cadmium oxyorthosilicate [P4/nmm, #129], (101) facet; ML-DFT-r2SCAN; ionisation energy 6.15 eV
CoGa15Sb12As4 [I4_1/amd, #141]; ML-DFT-HSE06; estimated energy gap 0.10 eV